# Output of a DFT surrogate for known or invented materials

crystal; symmetry; system; method; result
AuBr₂K₅O₂; No. 55; -; ML-r2SCAN+rVV10; predicted electronic band gap 2.4 eV
BaP₄Pd₁₆Sn; No. 12; -; ML-r²SCAN; plasma energy ħω_p 3.0 eV
Fe₄Pd₃Pt₅; No. 123; (001) face; an ML model of the study of adsorption in HSE06+D4 (starting from r2SCAN's structures); E_ads of CO (HSE06+D4) -1.5 eV
BiSn₂; No. 129; (001) face; ML-r2SCAN+rVV10; work function Φ 4.2 eV